Estimated by a model fitted to DFT

Q: What does ML-r2SCAN+rVV10 give for monoclinic Ta2O5(100) with a cubic ZrMo2(111) overlayer (remark: this method failed a lab check: work of separation)?
A: The W_sep is 2.6 J/m^2.

Task: estimate the ML-r2SCAN+rVV10 result for L21 Co2FeAl(110) with a cubic SrMg(111) overlayer.
Answer: W_sep 2.2 J/m^2

Q: What does ML-r2SCAN+rVV10 give for cubic ZnAl2O4(100) with a tetragonal Ba2SnO4(001) overlayer?
A: The W_sep is 1.5 J/m^2.

Task: estimate the ML-r2SCAN+rVV10 result for cubic ZnSe(100) with a fcc Ac(100) overlayer (remark: this method failed a lab check: work of separation).
Answer: W_sep 2.2 J/m^2